Approximate values: calculated results with some random noise added.

Entry for B for Si in plane 3 (site 1, with 4 Si as neighbours) at a contact of amorphous Ti0.50Si0.50 on Si, sample 19: approximate r²SCAN (Ansatz, unrelaxed) dopant segregation energy referenced to the bulk = -0.5 eV.
If approximate HSE06 hybrid DFT is used for Li as an interstitial at the interface of Si0.5Ge0.5 on Ge(001) (1.55×10¹⁴ per cm²) (remark: the alloy is an ordered stand-in), the resulting relative energy of an interstitial in bulk germanium (main interface site as zero) is 0.0 eV.
Note that the approximate HSE06 hybrid DFT binding energy (positive = bound) for neutral pair from neutral constituents for interstitial F next to interstitial O in zinc-blende SiGe (F-43m, an ordered alloy) (remark: F_i can rearrange into a lower defect) is about 0.3 eV.
In approximate r²SCAN+rVV10 with HSE06 band edges, the VBM of the film relative to the substrate associated with cubic C(110) grown on Bi12SiO20(110) is about 0.61 eV.
Density functional theory with approximate HSE06 hybrid DFT puts the binding energy (positive = bound) for Fermi energy at the valence band edge for the complex formed by a substitutional Al dopant and the H interstitial in diamond (C) at 1.7 eV.
Applied to the Sc-on-Al or Sc-on-Ga substitutional defect at the interface of Al0.5Ga0.5As on (001) GaAs (incorporated dose: 1.56x10^14 at/cm2), approximate HSE06 hybrid DFT gives the segregation energy E_seg from the Al0.5Ga0.5As interior as about 0.03 eV.
Next is the complex formed by a Ga-on-Zn substitution and a vacancy on the O sublattice in OZn, where approximate PBE0 puts the (1+/3+) level relative to the valence band maximum at about 1.2 eV.
Within the approximate r2SCAN meta-GGA approximation, the E(impurity at interface) − E(impurity in bulk Si) for sulfur substituted for germanium or silicon at the interface of Si0.5Ge0.5 grown on Si(001) (incorporated dose: 1.69x10^14 at/cm2) (remark: the alloy is an ordered stand-in) takes the value 0.0 eV.
The approximate HSE06 hybrid DFT (0/2+) level's depth below the conduction band minimum for C on O's site next to interstitial F in monoclinic ZrO2 (P21/c) (remark: C_O–F_i(+2) can rearrange into a lower defect; C_O–F_i(0) can rearrange into a lower defect; the host may rearrange around C_O–F_i(0); C_O–F_i can rearrange into a lower defect) is about 2.31 eV.
